{"formula": "LaNdAs₂Rh₂F₂(101)", "sg": "P1", "xc": "ML-r2SCAN", "surface energy per unit area [J/m²]": 0.91}
{"formula": "Mg3Au7Sr4", "sg": "C2/m", "case": "(20-1) surface", "xc": "ML-r2SCAN", "surface energy per unit area [J/m²]": 0.67}
{"formula": "Gd₆Hf₂TeO₁₆(100)", "sg": "P1̄", "xc": "ML-r2SCAN", "surface energy per unit area [J/m²]": 1.22}
{"formula": "Zr₆Sc₅Al₅Ag₈N₈(021)", "sg": "P2₁", "xc": "ML-PBEsol", "surface energy per unit area [J/m²]": 1.60}
{"formula": "Tl₂NpO₂Cl₄(101̄)", "sg": "C2/m", "xc": "ML-r2SCAN", "surface energy per unit area [J/m²]": 0.10}
{"formula": "LiInO₂(210)", "sg": "Fd3̄m", "xc": "ML-r²SCAN+rVV10", "surface energy per unit area [J/m²]": 1.32}
{"formula": "Eu₂Se₄O₁₁(101)", "sg": "C2/c", "xc": "ML-r2SCAN", "surface energy per unit area [J/m²]": 0.37}
{"formula": "La₂CSe(101̄1)", "sg": "P6₃/mmc", "xc": "ML-r²SCAN+rVV10", "surface energy per unit area [J/m²]": 0.98}
{"formula": "Gd₂SiIn₂O₈(100)", "sg": "Pbcn", "xc": "ML-r2SCAN", "surface energy per unit area [J/m²]": 1.09}
{"formula": "Hf₂GeSb(101̄1)", "sg": "P6₃/mmc", "xc": "ML-r2SCAN", "surface energy per unit area [J/m²]": 1.35}
{"formula": "Sr₃Al₃N₅(010)", "sg": "C2/c", "xc": "ML-r2SCAN", "surface energy per unit area [J/m²]": 1.22}
{"formula": "LaHfPd₆(112)", "sg": "P4/mmm", "xc": "ML-r2SCAN", "surface energy per unit area [J/m²]": 1.52}